bilayer of ZrNI by ML-r²SCAN+rVV10 (remark: this method failed a lab check) -> interlayer separation energy 0.261 J/m2